Rough figures, taken from calculations and perturbed at random

The Sr_Hf-Zr_Hf complex in monoclinic HfO2 was studied in approximate HSE06, where its charge-conserving binding energy for Sr_Hf(-2) + Zr_Hf(0) → Sr_Hf–Zr_Hf(-2) equals 0.26 eV.